Learned estimates of DFT results for known or invented materials:

Within ML-r²SCAN, C in Ir at 850 K is found to have a Gibbs free energy of grain boundary segregation of -1.2 eV.
Ag with Sn in solid solution (750 K) was studied in ML-r²SCAN, where its Gibbs free energy of grain boundary segregation equals -0.1 eV.
Within ML-r²SCAN, Pd with Sb in solid solution (600 K) is found to have a Gibbs free energy of grain boundary segregation of -0.4 eV.
Within ML-r²SCAN, Ni with F in solid solution (550 K) is found to have a Gibbs free energy of grain boundary segregation of -1.5 eV.